Output of a DFT surrogate for known or invented materials (not calculations):

monoclinic yttrium oxide (YO2) [C2/m, monoclinic] / ML-HSE06 / electronic permittivity 3.62
tetragonal thallium rhenium chloride (Tl2ReCl4) [P4/mmm, tetragonal] / ML-HSEsol / electronic permittivity 4.07
triclinic Sc4In4Si7TcO28 [P-1, triclinic] / ML-HSE06 / electronic permittivity 3.45
monoclinic Dy2NaPO2 [C2/m, monoclinic] / ML-r2SCAN / electronic permittivity by r2SCAN 6.10
trigonal ordered Na0.5Li0.5AgPtF6 [P-31c, trigonal] / ML-HSE06 / electronic permittivity 2.63
MnSn2Se6 [P-3m1] / ML-r2SCAN+U+rVV10 and HSE06 / electronic permittivity 11.8
AgSiTeO6 [C2/c] / ML-HSE06 / electronic permittivity 4.70
BeCdSe2 [Pmn21] / ML-r2SCAN / electronic permittivity by r2SCAN 6.15
monoclinic Dy(OH)2Cl [P21/m, monoclinic] / ML-r2SCANh / electronic permittivity 3.22
rhombohedral ordered BaNa0.5Li0.5Sb [R3, rhombohedral] / ML-HSE06 / electronic permittivity 8.2
cubic ordered SrHf0.5Zr0.5O3 [Fm-3m, cubic] / ML-HSE06 / electronic permittivity 3.91
BaTi2O5 [C2] / ML-r2SCAN / electronic permittivity 4.99
KIn2F7 [C2/m] / ML-r2SCAN / electronic permittivity by r2SCAN 2.24
monoclinic Na2Tl4Sn3Te3Se6 [C2/m, monoclinic] / ML-HSE06 / electronic permittivity 9.4
tetragonal ScGe2NbO8 [I-4m2, tetragonal] / ML-HSE06 / electronic permittivity 4.25
SrCuF4 [I4/mcm] / ML-HSE06 / electronic permittivity 2.20